orthorhombic KCuSb<sub>2</sub> in Cmcm by ML-r2SCAN meta-GGA => Young's modulus 43.0 GPa
La5AlTe4 in I4/m by ML-r2SCAN meta-GGA => Young's modulus 72 GPa